Estimated by a model fitted to DFT

According to ML-predicted r2SCAN+rVV10, Co2MnSi(110) on top of Pd3Sn(110) has a work of separation of 3.71 J/m².
At the ML-predicted r2SCAN+rVV10 level, Imm2 Cu2GeTe3(101) on Im-3m V(110) shows a work of separation of 2.84 J/m².